Surrogate-model predictions

[ML-predicted HSE06] ferroelectric orthorhombic HfO2, Mg on Hf's site next to Mo on Hf's site: binding energy for all-neutral constituents = 4.59 eV
[ML-HSE06] 4H-SiC, Ti at a site normally held by C with Ni on the Si sublattice as its nearest neighbour: binding energy (positive if they attract) (Ni_Si(-2) + Ti_C(0) → Ni_Si–Ti_C(-2)) = 0.8 eV